Within ML-r2SCAN meta-GGA, In<sub>3</sub>Ga<sub>2</sub>Fe<sub>9</sub>Sn<sub>2</sub> (space group Pc, No. 7) is found to have a D(E<sub>F</sub>) of 0.466 per eV per atom.
Within ML-r2SCAN meta-GGA, ScPtRu<sub>2</sub> (space group P4/mmm, No. 123) is found to have a D(E<sub>F</sub>) of 0.93 per eV per atom.
Within ML-r2SCAN meta-GGA, PdCo<sub>2</sub> (space group Fm-3m, No. 225) is found to have a D(E<sub>F</sub>) of 0.80 per eV per atom.
MoNi<sub>9</sub>Ga<sub>2</sub> (space group P4/mmm, No. 123) was studied in ML-r2SCAN meta-GGA, where its D(E<sub>F</sub>) equals 0.344 per eV per atom.
BeAl<sub>6</sub>Co<sub>2</sub>Sn<sub>2</sub> (space group P4/mmm, No. 123) was studied in ML-r2SCAN meta-GGA, where its D(E<sub>F</sub>) equals 0.287 per eV per atom.
Within ML-r2SCAN meta-GGA, La<sub>3</sub>Zn<sub>3</sub>Al<sub>8</sub> (space group Immm, No. 71) is found to have a D(E<sub>F</sub>) of 0.359 per eV per atom.
Within ML-r2SCAN+rVV10, Y<sub>6</sub>Bi<sub>3</sub>TiSe<sub>2</sub> (space group C2/m, No. 12) is found to have a D(E<sub>F</sub>) of 0.303 per eV per atom.
TaPd<sub>12</sub>Ga<sub>3</sub> (space group P4/mmm, No. 123) was studied in ML-r2SCAN meta-GGA, where its D(E<sub>F</sub>) equals 0.535 per eV per atom.
Within ML-r2SCAN meta-GGA, LaCuAgZn (space group R3m) is found to have a D(E<sub>F</sub>) of 0.650 per eV per atom.
SrNi<sub>6</sub>In<sub>6</sub> (space group Immm, No. 71) was studied in ML-r2SCAN meta-GGA, where its D(E<sub>F</sub>) equals 0.600 per eV per atom.
Hf<sub>2</sub>MnV<sub>2</sub>In<sub>2</sub>Co<sub>10</sub> (space group C2/m, No. 12) was studied in ML-r2SCAN meta-GGA, where its D(E<sub>F</sub>) equals 0.522 per eV per atom.
Within ML-r2SCAN meta-GGA, MoFeCoIr (space group I-4m2, No. 119) is found to have a D(E<sub>F</sub>) of 0.639 per eV per atom.
Within ML-r2SCAN meta-GGA, CoAg<sub>2</sub>Au<sub>8</sub> (space group P-1, No. 2) is found to have a D(E<sub>F</sub>) of 0.306 per eV per atom.
Within ML-r2SCAN meta-GGA, Mg<sub>4</sub>PdGa (space group C2/m, No. 12) is found to have a D(E<sub>F</sub>) of 0.283 per eV per atom.
Within ML-r2SCAN meta-GGA, Ga<sub>2</sub>Mn<sub>3</sub>Fe (space group P6<sub>3</sub>/mmc, No. 194) is found to have a D(E<sub>F</sub>) of 0.547 per eV per atom.
La2AlZn3Ge3Pd4 (space group P-3m1) was studied in ML-r2SCAN meta-GGA, where its D(E<sub>F</sub>) equals 0.405 per eV per atom.